A fitted model's guesses for real and hypothetical materials.

We ran ML-r2SCANh on Cs<sub>2</sub>LiAsO<sub>4</sub> [Cmc2<sub>1</sub>] and found that its energy of formation is -1.94 eV/atom. When the interface of CdS<sub>0.3125</sub>Se<sub>0.6875</sub> with Zn<sub>0.375</sub>Cd<sub>0.25</sub>Mg<sub>0.375</sub>Se, pseudomorphic on Zn<sub>0.125</sub>Cd<sub>0.875</sub>Se(001) is calculated with ML-HSE06 + spin-orbit coupling (remark: this method failed a lab check), the electron barrier from the first layer into the second is 0.63 eV. We ran ML-DFT (r2SCAN) on the RuSn/a-HfO<sub>2</sub> interface (remark: a learned potential made the glass) and found that its unrelaxed work of separation is 0.35 J/m². When Fe vacancy in LaFeO3 [Pnnm] (in the growth that favours it most) is calculated with ML-r2SCAN with HSE06 band edges (remark: further charges may be stable), the formation energy with Fermi level in mid gap is 0.98 eV.